V3Sr2Ge2 [P21/c] by ML-r2SCAN => interband ε2 (0.5 eV) 25.3
Pd8Sb [I4/mmm] by ML-r2SCAN => interband ε2 (0.5 eV) 104
Hf2V9Fe3CuSi6Sn3 [P4mm] by ML-r2SCAN => interband ε2 (0.5 eV) 55
Ga3Lu5 [P63/mcm] by ML-r2SCAN+rVV10 => interband ε2 (0.5 eV) 53
Sn2InAl15Zr3 [P63/mmc] by ML-r2SCAN => interband ε2 (0.5 eV) 134
BiSc6Sb2Te3 [P4mm] by ML-r2SCAN => interband ε2 (0.5 eV) 8.8
Rh3Cr2Si [P63/mmc] by ML-r2SCAN => interband ε2 (0.5 eV) 82
Fe3Y3CaSb3 [Immm] by ML-r2SCAN => interband ε2 (0.5 eV) 23.9